Moreover, Sb<sub>1.3</sub>Cr<sub>0.7</sub>Te<sub>3</sub> has an ML-estimated thermal conductivity k of 0.83 W/(m K).